Estimated by a model fitted to DFT

With ML-predicted r2SCAN+rVV10, we obtain for Fm-3m BaTe(100) on P-421m AgYTe2(100) a work of separation of 0.25 J/m².

With ML-predicted r2SCAN+rVV10, we obtain for the trigonal Ag2F(01-11)/zircon-type CaCrO4(100) interface (remark: this method failed a lab check: work of separation) a work of separation of 0.89 J/m².

Calculations on the hexagonal TaB2(10-11)/hexagonal LaCu2(10-11) interface with ML-predicted r2SCAN+rVV10 yield a work of separation of 2.61 J/m².

Calculations on the perovskite YScO3(001)/perovskite GdScO3(001) interface with ML-predicted r2SCAN+rVV10 yield a work of separation of 3.6 J/m².

With ML-predicted r2SCAN+rVV10, we obtain for the cubic V3Sn(110)/zinc-blende AlSb(110) interface (remark: this method failed a lab check: work of separation) a work of separation of 3.41 J/m².

Calculations on P-3m1 ZrTe2(0001) on Pnma Ru4Si3(001) with ML-predicted r2SCAN+rVV10 yield a work of separation of 0.99 J/m².

Calculations on the hexagonal CdSe(0001)A/rhombohedral KSmS2(0001) interface with ML-predicted r2SCAN+rVV10 yield a work of separation of 0.29 J/m².

With ML-predicted r2SCAN+rVV10, we obtain for the cubic AgCl(100)/orthorhombic LaInO3(100) interface a work of separation of 0.85 J/m².

With ML-predicted r2SCAN+rVV10, we obtain for the cubic KTaO3(100)/cubic SiGe(110) interface a work of separation of 0.7 J/m².

With ML-predicted r2SCAN+rVV10, we obtain for I4/mmm Rb2HgO2(001) on Pm-3m Na3OCl(100) a work of separation of 0.38 J/m².

Calculations on the half-Heusler DyNiSb(110)/zinc-blende AlSb(110) interface with ML-predicted r2SCAN+rVV10 yield a work of separation of 1.68 J/m².

With ML-predicted r2SCAN+rVV10, we obtain for the orthorhombic NiGe(001)/tetragonal SnO(001) interface (remark: this method failed a lab check: work of separation) a work of separation of 0.72 J/m².

With ML-predicted r2SCAN+rVV10, we obtain for the cubic YZn(100)/tetragonal TiAl(101) interface a work of separation of 2.79 J/m².

Calculations on the β-W(100)/fcc Ni(111) interface with ML-predicted r2SCAN+rVV10 yield a work of separation of 5.05 J/m².

Calculations on the monoclinic TaS3(10-1)/hexagonal Zn(0001) interface with ML-predicted r2SCAN+rVV10 yield a work of separation of 0.38 J/m².

With ML-predicted r2SCAN+rVV10, we obtain for the antiperovskite K3AuO(110)/orthorhombic K2Se3(100) interface a work of separation of 0.61 J/m².